Estimates for ideal, clean interfaces

| compound | method | work of separation W_sep [J/m^2] |
|---|---|---|
| I4/mcm Mo5Si3(110) on Pm-3m YbPd(111) | estimated r²SCAN+rVV10 | 3.42 |
| R-3m Ba2NF(10-14) on P42/mnm SnO2(101) | estimated r²SCAN+rVV10 | 1.45 |